Surrogate-model predictions

estimated r²SCAN+rVV10 gives a SrSn(111)/MgB$_2$(0001) junction a work of separation per unit area of 2.3 J/m2. estimated r²SCAN+rVV10 gives a Nb$_3$Ge(110)/Ra(110) junction a work of separation per unit area of 1.8 J/m2. estimated r²SCAN+rVV10 predicts that a SrMnO$_3$(100)/ZnAl$_2$Se$_4$(100) junction has a work of separation per unit area of 0.7 J/m2. estimated r²SCAN+rVV10 predicts that a V$_2$C(110)/VNi$_3$(001) junction has a work of separation per unit area of 5 J/m2. estimated r²SCAN+rVV10 predicts that Fm-3m Ni(111) on Fddd RuGa2(010) (remark: this method failed a lab check: work of separation) has a work of separation per unit area of 3.5 J/m2. estimated r²SCAN+rVV10 gives an AlB2-type YSi$_2$(11$\bar{2}$0)/PtS(100) junction (remark: this method failed a lab check: work of separation) a work of separation per unit area of 2.2 J/m2. estimated r²SCAN+rVV10 predicts that a V$_3$Sb(100)/K$_2$PdCl$_4$(001) junction (remark: this method failed a lab check: work of separation) has a work of separation per unit area of 1.7 J/m2. estimated r²SCAN+rVV10 gives I4/mcm W2B(101) on P6/mmm BaAg5(10-10) a work of separation per unit area of 2.7 J/m2. estimated r²SCAN+rVV10 gives Pa-3 ZnSe2(110) on P-3m1 SnS2(0001) a work of separation per unit area of 0.2 J/m2. estimated r²SCAN+rVV10 gives K(110) on B-ended HfB2(0001) (aluminium diboride structure) (remark: this method has passed no lab check, and failed one on pairs that react) an interface separation energy of 1.9 J/m2. estimated r²SCAN+rVV10 gives a Mg(0001)/hexagonal Co(0001) junction a work of separation per unit area of 2.6 J/m2. estimated r²SCAN+rVV10 gives a LaMg$_3$(110)/Nb$_3$Au(100) junction a work of separation per unit area of 2.7 J/m2. estimated r²SCAN+rVV10 predicts that a TiTc(100)/ZnO(10$\bar{1}$0) junction (remark: this method failed a lab check: work of separation) has a work of separation per unit area of 2.6 J/m2. estimated r²SCAN+rVV10 predicts that a BaNbO$_3$(100)/Mg$_2$NF(001) junction (remark: this method failed a lab check: work of separation) has a work of separation per unit area of 3.1 J/m2. estimated r²SCAN+rVV10 predicts that a Nb$_3$B$_2$(111)/MoC(10$\bar{1}$0) junction has a work of separation per unit area of 5.1 J/m2. estimated r²SCAN+rVV10 gives a Dy(0001)/Ni$_3$P(110) junction a work of separation per unit area of 3.5 J/m2.